{"formula": "β-(AlₓGa₁₋ₓ)₂O₃ (x = 0.625)/β-(AlₓGa₁₋ₓ)₂O₃ (x = 0.375) interface grown on β-Ga₂O₃(001)", "xc": "an ML model of a dielectric-dependent hybrid + spin-orbit coupling", "remark": "this method failed a lab check", "valence-band offset (β-Al₁.₂₅Ga₀.₇₅O₃ minus β-Al₀.₇₅Ga₁.₂₅O₃) [eV]": -0.1}
{"formula": "NaNbO₃/KTaₓNb₁₋ₓO₃ (x = 0.25) interface grown on La₀.₅Y₀.₅ScO₃(001)", "xc": "an ML model of a dielectric-dependent hybrid + spin-orbit coupling", "remark": "this method failed a lab check", "valence-band offset (NaNbO₃ minus KTa₀.₂₅Nb₀.₇₅O₃) [eV]": 0.0}
{"formula": "Ba₀.₅Sr₀.₅Hf₀.₅Sn₀.₅O₃/PbZrₓHf₁₋ₓO₃ (x = 0.5) interface grown on SrZr₀.₂₅Sn₀.₇₅O₃(001)", "xc": "an ML model of a dielectric-dependent hybrid + spin-orbit coupling", "remark": "this method failed a lab check", "valence-band offset (Ba₀.₅Sr₀.₅Hf₀.₅Sn₀.₅O₃ minus PbZr₀.₅Hf₀.₅O₃) [eV]": -1.4}
{"formula": "SrSnₓTi₁₋ₓO₃ (x = 0.5)/CaSnO₃ interface grown on SrTiO₃(001)", "xc": "an ML model of a dielectric-dependent hybrid + spin-orbit coupling", "remark": "this method failed a lab check", "valence-band offset (SrSn₀.₅Ti₀.₅O₃ minus CaSnO₃) [eV]": 0.4}
{"formula": "SrₓCa₁₋ₓTiO₃ (x = 0.5)/KTaO₃ interface grown on KTa₀.₇₅Nb₀.₂₅O₃(001)", "xc": "an ML model of a dielectric-dependent hybrid + spin-orbit coupling", "remark": "this method failed a lab check", "valence-band offset (Sr₀.₅Ca₀.₅TiO₃ minus KTaO₃) [eV]": 0.3}
{"formula": "BiScO₃/SrSnO₃ interface grown on Ba₀.₅Sr₀.₅Zr₀.₅Ti₀.₅O₃(001)", "xc": "an ML model of a dielectric-dependent hybrid + spin-orbit coupling", "remark": "this method failed a lab check", "valence-band offset (BiScO₃ minus SrSnO₃) [eV]": 1.4}
{"formula": "BiScO₃/Ba₀.₅Pb₀.₅Zr₀.₅Sn₀.₅O₃ interface grown on BiAl₀.₅Lu₀.₅O₃(001)", "xc": "an ML model of a dielectric-dependent hybrid + spin-orbit coupling", "remark": "this method failed a lab check", "valence-band offset (BiScO₃ minus Ba₀.₅Pb₀.₅Zr₀.₅Sn₀.₅O₃) [eV]": 0.6}
{"formula": "Ca₀.₅Pb₀.₅Zr₀.₂₅Hf₀.₇₅O₃/Y₀.₅Bi₀.₅Sc₀.₅Lu₀.₅O₃ interface grown on La₀.₅Bi₀.₅Sc₀.₅Lu₀.₅O₃(001)", "xc": "an ML model of a dielectric-dependent hybrid + spin-orbit coupling", "remark": "this method failed a lab check", "valence-band offset (Ca₀.₅Pb₀.₅Zr₀.₂₅Hf₀.₇₅O₃ minus Y₀.₅Bi₀.₅Sc₀.₅Lu₀.₅O₃) [eV]": 0.0}
{"formula": "K0.5Na0.5SbO3/PbZr0.25Ge0.75O3 on KTaO3(001)", "xc": "an ML model of a dielectric-dependent hybrid + spin-orbit coupling", "remark": "this method failed a lab check", "valence-band offset (K₀.₅Na₀.₅SbO₃ minus PbZr₀.₂₅Ge₀.₇₅O₃) [eV]": -1.3}
{"formula": "PbSnO₃/Sr₀.₅Pb₀.₅Sn₀.₂₅Ti₀.₇₅O₃ interface grown on AgNbO₃(001)", "xc": "an ML model of a dielectric-dependent hybrid + spin-orbit coupling", "remark": "this method failed a lab check", "valence-band offset (PbSnO₃ minus Sr₀.₅Pb₀.₅Sn₀.₂₅Ti₀.₇₅O₃) [eV]": -0.3}
{"formula": "BaₓPb₁₋ₓHfO₃ (x = 0.5)/PbSnO₃ interface grown on Ba₀.₅Pb₀.₅Zr₀.₂₅Sn₀.₇₅O₃(001)", "xc": "an ML model of a dielectric-dependent hybrid + spin-orbit coupling", "remark": "this method failed a lab check", "valence-band offset (Ba₀.₅Pb₀.₅HfO₃ minus PbSnO₃) [eV]": 0.0}
{"formula": "β-Ga₂O₃/β-(AlₓGa₁₋ₓ)₂O₃ (x = 0.75) interface grown on β-Ga₂O₃(010)", "xc": "an ML model of a dielectric-dependent hybrid + spin-orbit coupling", "remark": "this method failed a lab check", "valence-band offset (β-Ga₂O₃ minus β-Al₁.₅Ga₀.₅O₃) [eV]": 0.1}
{"formula": "β-Ga₂O₃/β-AlGaO₃ interface grown on β-Al₀.₅In₀.₂₅Ga₁.₂₅O₃(2̄01)", "xc": "an ML model of a dielectric-dependent hybrid + spin-orbit coupling", "remark": "this method failed a lab check", "valence-band offset (β-Ga₂O₃ minus β-AlGaO₃) [eV]": 0.2}
{"formula": "BaₓPb₁₋ₓHfO₃ (x = 0.5)/LaScO₃ interface grown on BaHf₀.₂₅Ti₀.₇₅O₃(001)", "xc": "an ML model of a dielectric-dependent hybrid + spin-orbit coupling", "remark": "this method failed a lab check", "valence-band offset (Ba₀.₅Pb₀.₅HfO₃ minus LaScO₃) [eV]": 0.5}
{"formula": "BaTiO₃/Sr₀.₅Pb₀.₅Sn₀.₅Ge₀.₅O₃ interface grown on NdScO₃(001)", "xc": "an ML model of a dielectric-dependent hybrid + spin-orbit coupling", "remark": "this method failed a lab check", "valence-band offset (BaTiO₃ minus Sr₀.₅Pb₀.₅Sn₀.₅Ge₀.₅O₃) [eV]": -0.3}
{"formula": "PbHfO₃/SrSnO₃ interface grown on Ba₀.₅Sr₀.₅ZrO₃(001)", "xc": "an ML model of a dielectric-dependent hybrid + spin-orbit coupling", "remark": "this method failed a lab check", "valence-band offset (PbHfO₃ minus SrSnO₃) [eV]": 1.3}